Task: estimate the ML-r²SCAN+rVV10 with HSE06 band edges result for titanium(0001) in contact with baryte-structured barium sulfate (001).
Answer: n-SBH 2.53 eV

Q: What does ML-HSE06 + spin-orbit coupling give for the Ga0.5625In0.4375P/AlSb0.4375P0.5625 heterojunction on a (001) In0.25Ga0.75As substrate (remark: this method failed a lab check)?
A: The band offset VBM(In0.4375Ga0.5625P) − VBM(AlP0.5625Sb0.4375) is -0.25 eV.

Q: What does ML-r²SCAN give for a Ta3Ca/alumina stack, with 7 O/nm² at the interface (remark: a learned potential made the glass; this method failed a lab check)?
A: The Φ_m,eff is 3.24 eV.

Task: estimate the ML-r²SCANh result for Mg9ZnInAs7O [R3].
Answer: static k value 19.5

Q: What does ML-r²SCAN+rVV10 with HSE06 band edges give for tetragonal rubidium tetrafluoroaluminate (001)/rhombohedral cadmium cyanamide (01-12)?
A: The band offset VBM(RbAlF4) − VBM(CdCN2) is -2.19 eV.

Task: estimate the ML-r²SCAN result for amorphous La20.5Si18.2O49.7N11.6 (remark: a learned potential made the glass).
Answer: predicted bandgap with tail states 3.46 eV

Task: estimate the ML-r²SCAN with HSE06 band edges result for a Mo atom occupying a Sc lattice site (Mo_Sc) in rhombohedral Sc3InS6 [R3] (remark: further charges may be stable).
Answer: (0/1+) charge transition level above the VBM 1.36 eV

Q: What does ML-r²SCAN+rVV10 with HSE06 band edges give for Fm-3m RbF(100) on Pm-3m TlBr(110), fit 3?
A: The band offset VBM(RbF) − VBM(TlBr) is -2.77 eV.